Machine-learning estimates, not calculations

The nearest-neighbour configuration of an extra Co atom between lattice sites and P occupying one C site in C in Fd-3m was studied in ML-estimated HSE06, where its neutral-state association energy equals 1.89 eV. Lu migration by the vacancy mechanism in NiSi2 in Fm-3m (fluorite-type, on Si's site, paired with a vacancy of Si) was studied in ML-estimated r2SCAN, where its diffusion barrier equals 2.05 eV.